ML estimates for known or invented materials.

At the ML-r2SCAN level, SnAg2Pd4Ir (space group P4/mmm) shows an interband ε2 (1.5 eV) of 28.8.

According to ML-r2SCAN, Ru5MoNb6 (space group Immm) has an interband ε2 (1.5 eV) of 31.8.

At the ML-r2SCAN level, BAlO2 (space group R-3m) shows an interband ε2 (1.5 eV) of 3.18.

At the ML-r2SCAN level, Hg6ZnAl15Y2 (space group P-3m1) shows an interband ε2 (1.5 eV) of 41.7.

At the ML-r2SCAN+rVV10 level, V3TiBaSe2S7 (space group Pmm2) shows an interband ε2 (1.5 eV) of 7.2.

At the ML-r2SCAN level, Ru2MnTi (space group Fm-3m) shows an interband ε2 (1.5 eV) of 28.1.

According to ML-r2SCAN, Ga2Ni7Sb (space group I4/mmm) has an interband ε2 (1.5 eV) of 29.3.

According to ML-r2SCAN+rVV10, AuIn6Se3S2 (space group C2/m) has an interband ε2 (1.5 eV) of 13.4.

At the ML-r2SCAN level, Mo3ScB4 (space group P6/mmm) shows an interband ε2 (1.5 eV) of 29.8.

At the ML-r2SCAN level, Mn5Pt (space group I4/mcm) shows an interband ε2 (1.5 eV) of 25.3.

According to ML-r2SCAN, LaNb2Ge2 (space group I4/mmm) has an interband ε2 (1.5 eV) of 21.6.

At the ML-r2SCAN level, Ga2Cu6Zr (space group P4/mmm) shows an interband ε2 (1.5 eV) of 19.4.

According to ML-r2SCAN, Sc2Ru3Sn5 (space group I-43m) has an interband ε2 (1.5 eV) of 15.7.

According to ML-r2SCAN, Ga5Ag6 (space group C2/m) has an interband ε2 (1.5 eV) of 33.8.

According to ML-r2SCAN, MoB (space group P63/mmc) has an interband ε2 (1.5 eV) of 28.5.

According to ML-r2SCAN, Pd6RhTa2 (space group C2/m) has an interband ε2 (1.5 eV) of 32.7.